Estimates only: a machine-learned model predicted what each named method would give, and no value below is a calculation or measurement. Some random noise has been added.

Property: binding energy of the complex (positive means attraction) for neutral pair from neutral constituents; system: the Zr interstitial paired with Mn on a lattice site in Ge (germanium); ML-predicted HSE06 hybrid DFT value: 2.58 eV.
Going by ML-predicted HSE06 hybrid DFT, the binding energy (isolated defects minus complex) for neutral defects for the S-Ta pair (S(As)–Ta(B)) in cubic BAs (F4̄3m) should be 1.7 eV.
For the best-site segregation energy of a single C atom replacing Si sitting between the a-SrO film and the SiGe(001) surface (remark: an idealized interface; a learned potential made the glass), ML-predicted r2SCAN meta-GGA yields -1.30 eV.
For a system consisting of the complex formed by a B-for-Si substitution and a F-for-O substitution (B_Si–F_O) in sinoite (disilicon dinitride oxide), the ML-predicted HSE06 hybrid DFT binding energy (positive if they attract) (between neutral defects) is about 6.4 eV.
Modelling the complex formed when the Zr interstitial joins the dopant-decorated vacancy Te4V in Ge (remark: all defects neutral) with ML-predicted HSE06 hybrid DFT, one finds that the interstitial trapping energy is 1.51 eV.
Evaluating the relaxed work of separation (impurity left on the energetically preferred surface) for the NiAl(110)/rock salt-type TaN(110) stack with Mn at 0.43 monolayer coverage between the layers (remark: not checked against measurements) with ML-predicted r2SCAN meta-GGA gives 3.5 J/m2.
For the pairing energy (neutral defects, isolated defects minus complex) for a nearest-neighbor Coᵢ–Ba_Ge pair in zinc-blende Si₀.₅Ge₀.₅ (#216, alloy in an ordered configuration), the ML-predicted HSE06 hybrid DFT value is 2.55 eV.
The ML-predicted r2SCAN+rVV10 functional places the relaxed adhesion energy (work per area to split the interface, minimized over which surface keeps the impurity) for the Mg(0001)-on-Ti2N(111) interface carrying 1.21 ML of F (remark: this method has passed no lab check, and failed one on pairs that react) at 1.0 J/m2.
Method: ML-predicted r2SCAN meta-GGA; property: relaxed interfacial work of separation; structure: Cu(001) deposited over O impurities at 1.1e15 cm⁻² on polar orthorhombic hafnia-type HfO2(110) (remark: not checked against measurements); value: about 1.3 J/m2.
According to ML-predicted r2SCAN meta-GGA, the best-site segregation energy for a single Nb interstitial at the Si(110) face beneath a layer of HfGe2 (remark: an idealized interface) equals about -1.75 eV.
For the relaxed adhesion energy (work per area to split the interface, minimized over which surface keeps the impurity) of Cr(110) deposited over 6.8e14 Mg atoms per square centimetre on LaOBr(001) (remark: not checked against measurements), ML-predicted r2SCAN meta-GGA yields 0.1 J/m2.
For the Se2V complex in Ge with one C atom in an interstitial position attached, ML-predicted HSE06 hybrid DFT gives the interstitial trapping energy (energy before capture minus energy after, neutral charge states throughout) as about 1.87 eV.
ML-predicted r2SCAN meta-GGA predicts the segregation energy (negative when the best interface site is more stable than a site inside the semiconductor) for substitutional Sb on the Si site at the buried interface of PtIn2-covered Si(001) (remark: an idealized interface) to be -0.99 eV.
When the S–W complex (S_Ge–W_i) in zinc blende SiGe (F-43m, No. 216, ordered alloy) is treated with ML-predicted HSE06 hybrid DFT, the association energy (neutral pair from neutral constituents, energy released on pairing) is 1.0 eV.
Using ML-predicted HSE06 hybrid DFT, we find that the association energy (positive = bound) for neutral pair from neutral constituents for Hf on Mg's site next to Ni on Mg's site in MgO (Fm-3m) is about 2.5 eV.
The table lists the ML-predicted r2SCAN+rVV10 work of adhesion (energy per area to part the interface into relaxed surfaces, leaving the impurity where the energy is lower) for Sn(100) deposited over 5.7 F atoms per square nanometre on YF3(001) (remark: this method failed a lab check: a work of adhesion's change between two substrates) as about 1.1 J/m2.
ML-predicted r2SCAN+rVV10 relaxed work of separation for In(101) in contact with Mo2N(100) across an interface containing S at a dose of 3.0e14 cm^-2 (remark: this method has passed no lab check, and failed one on pairs that react): 0.86 J/m2.
